Estimated by a model fitted to DFT

| Compound | Space group | Case | Theory | Result |
|---|---|---|---|---|
| 4H-silicon carbide | P63mc | Cd-N pair (Cd_Si–N_i) | estimated HSE06 hybrid DFT | binding energy (> 0 is attractive) for neutral pair from neutral constituents 2.09 eV |
| zinc-blende gallium arsenide | - | Se-Li pair (Se_As–Li_i) | surrogate HSE06 hybrid DFT | binding energy (> 0 is attractive) for neutral pair from neutral constituents -0.12 eV |
| IGZO | P2/m | Ga-Y pair (GaZn–YGa), an ordered alloy | ML-predicted HSE06 hybrid DFT | binding energy (> 0 is attractive) for neutral pair from neutral constituents 0.07 eV |
| wurtzite gallium nitride | - | O-Sr pair (ON–SrGa) | ML-predicted HSE06 hybrid DFT | binding energy (> 0 is attractive) for p-type limit, E_F = E_v 0.61 eV |
| polar orthorhombic hafnia | Pca21 | La-Re pair (LaHf–ReHf) | ML-predicted HSE06 hybrid DFT | binding energy (> 0 is attractive) for La_Hf (q = -1) + Re_Hf (q = -5) → (La_Hf-Re_Hf) (q = -6) -0.28 eV |
| beta-Ga2O3 | C2/m | N on O's site next to Ta on Ga's site | ML-HSE06 hybrid DFT | binding energy (> 0 is attractive) for neutral pair from neutral constituents 1.99 eV |
| cubic BAs | F-43m | As on B's site next to interstitial Cl | ML-HSE06 hybrid DFT | binding energy (> 0 is attractive) for As_B (q = +1) + Cl_i (q = +1) → (As_B-Cl_i) (q = +2) 0.33 eV |
| ordered Hf0.5Zr0.5O2 | Pc | F-Se pair (FO–SeO), an ordered alloy | ML-estimated HSE06 hybrid DFT | binding energy (> 0 is attractive) for F_O (q = +1) + Se_O (q = 0) → (F_O-Se_O) (q = +1) 0.23 eV |
| bixbyite In2O3 | Ia-3 | Si on In's site next to interstitial N | ML-HSE06 hybrid DFT | binding energy (> 0 is attractive) for neutral pair from neutral constituents 1.76 eV |
| beta-silicon nitride | - | In-P pair (InSi–PSi) | surrogate HSE06 hybrid DFT | binding energy (> 0 is attractive) for E_F = E_v + E_g/2 0.8 eV |
| zircon-type hafnium silicate | - | Nb-vacancy pair (NbHf–VO) | surrogate HSE06 hybrid DFT | binding energy (> 0 is attractive) for Nb_Hf (q = +1) + Va_O (q = 0) → (Nb_Hf-Va_O) (q = +1) 0.7 eV |
| C | Fd-3m | Bi on C's site next to interstitial Cu | surrogate HSE06 hybrid DFT | binding energy (> 0 is attractive) for Bi_C (q = +1) + Cu_i (q = 0) → (Bi_C-Cu_i) (q = +1) 0.56 eV |
| low quartz (silica) | - | Cd-Li pair (Cd_Si–Li_i) | ML-estimated HSE06 hybrid DFT | binding energy (> 0 is attractive) for Cd_Si (q = -1) + Li_i (q = +1) → (Cd_Si-Li_i) (q = 0) 1.69 eV |
| theta-aluminum oxide | C2/m | B-Ta pair (BAl–TaAl) | estimated HSE06 hybrid DFT | binding energy (> 0 is attractive) for B_Al (q = 0) + Ta_Al (q = 0) → (B_Al-Ta_Al) (q = 0) 0.51 eV |
| wurtzite zinc oxide | - | Mo-Fe pair (Mo_Zn–Fe_i) | ML-predicted HSE06 hybrid DFT | binding energy (> 0 is attractive) for Mo_Zn (q = +2) + Fe_i (q = +1) → (Mo_Zn-Fe_i) (q = +3) -0.99 eV |
| cubic Sc2O3 | Ia-3 | Be on Sc's site next to Zn on Sc's site | ML-HSE06 hybrid DFT | binding energy (> 0 is attractive) for Be_Sc (q = -1) + Zn_Sc (q = -1) → (Be_Sc-Zn_Sc) (q = -2) 0.05 eV |